This document contains no calculations or measurements, only machine-learned estimates of what each named method would give. Some random noise has been added.

Note that the estimated r2SCAN interfacial work of separation for the Ru(0001)-on-tetragonal zirconia-type HfO2(001) interface carrying 1.3e15 O atoms per square centimetre (remark: not checked against measurements) is 0.0 J/m².
With exchange and correlation described by estimated r2SCAN+rVV10, the work of separation (relaxed, with the impurity staying on whichever surface gives the lower energy) for Si3N4(10-10) (β-silicon nitride structure) coated with Al(111), with a sheet density of 9.1e14 S atoms per cm² at the boundary (remark: this method failed its lab check) is 1.5 J/m2.
The relaxed separation energy per unit area obtained with estimated r2SCAN for the interface between Cu(001) and N-ended tungsten carbide-type TaN(10-12) containing 2.2e14 O atoms per square centimetre (remark: not checked against measurements) is 1.6 J/m2.
Estimated r2SCAN puts the relaxed separation energy per unit area for the Mo(110)/ScB2(10-11) (aluminium diboride structure) interface with 1.1e15 atoms/cm² of N (remark: not checked against measurements) at 3.34 J/m².
When an overlayer of TiN(001) on Ti-ended Ti3AlC2(0001) (312 MAX structure) with O at 0.14 monolayer coverage at the buried interface (remark: not checked against measurements) is treated with estimated r2SCAN, the work of separation (relaxed separated slabs minus the joined interface, per unit area, with the impurity on its preferred side) is 1.3 J/m².
The estimated r2SCAN+rVV10 data give the interfacial work of separation (both surfaces relaxed, impurity retained by the one that binds it more strongly) for a film of Mo(110) on orthorhombic perovskite-type LaScO3(001) with H at a coverage of 0.77 ML at the interface (remark: this method failed a lab check: a work of adhesion's change between two substrates) as 1.2 J/m2.
Evaluating the work of separation for Hf-ended orthorhombic perovskite-type SrHfO3(010) covered first with a sheet density of 6.0e14 Si atoms per cm² and then with Ni(111) (remark: not checked against measurements) with estimated r2SCAN gives about 0.89 J/m².
At the estimated r2SCAN+rVV10 level, the work of adhesion (energy per area to part the interface into relaxed surfaces, leaving the impurity where the energy is lower) for Fe(110) in contact with PtCoO2(11-20) (delafossite structure) across an interface containing a sheet density of 1.2e15 Mg atoms per cm² (remark: this method has passed no lab check, and failed one on pairs that react) is about 3.66 J/m².
Property: relaxed work of separation; system: the La(111)/TaB(111) (CrB structure) boundary decorated with N impurities at 9.8e14 cm⁻² (remark: this method has passed no lab check, and failed one on pairs that react); estimated r2SCAN+rVV10 value: 2.5 J/m2.
Applied to an interface holding 13.4 atoms/nm² of C between Tl(0001) and TiC(001) (rock salt structure) (remark: not checked against measurements), estimated r2SCAN gives the relaxed film-substrate work of separation as 1.0 J/m2.
Within the estimated r2SCAN+rVV10 approximation, the work of adhesion (energy per area to part the interface into relaxed surfaces, leaving the impurity where the energy is lower) for the Pd(111)/Si3N4(10-10) (β-silicon nitride structure) boundary decorated with an amount of B equivalent to 0.86 ML (remark: this method failed its lab check) takes the value 2.9 J/m2.
For Pt(001) on Pd-ended delafossite-type PdCoO2(0001) with 1.1e15 O atoms per square centimetre between them (remark: not checked against measurements), the estimated r2SCAN relaxed interfacial work of separation is 2.3 J/m2.
Property: relaxed film-substrate work of separation; system: the In(101)/rhombohedral MoB2-type MoB2(10-14) interface after the addition of 3.2 atoms/nm² of F (remark: this method has passed no lab check, and failed one on pairs that react); estimated r2SCAN+rVV10 value: 1.4 J/m2.
We consider PtSi(210) (MnP structure) covered first with a sheet density of 1.3e15 H atoms per cm² and then with Sn(100) (remark: not checked against measurements), for which the estimated r2SCAN relaxed separation energy per unit area is 0.2 J/m2.
